Product: WAu4
ML-estimated bulk modulus K: 185 GPa
Product: K7LiMo4O16 [P63mc]
ML-estimated lattice constant c: 6.65 Å
Product: Fe0.02Ni0.98Bi3
ML-estimated linear thermal expansion coefficient: 9.6 10⁻⁶/K
Product: K4Li2Co2O5 [P42/mnm]
ML-estimated lattice constant c: 6.66 Å
Product: Ba3Fe2O6
ML-estimated energy of formation: -2.45 eV per atom
Product: Ce0.51La0.49
ML-estimated Debye θ: 126 kelvin
Product: CoGa4Tb
ML-estimated average volume per atom: 17.19 Å³
Product: NaS2Ga
ML-estimated high-frequency dielectric constant: 4.22